Estimated by a model fitted to DFT

Task: estimate the surrogate r²SCAN+rVV10 result for Fd-3m YIr2(100) on R-3m SrCN2(01-12) (remark: this method failed a lab check: work of separation).
Answer: interfacial work of separation 1.4 J/m²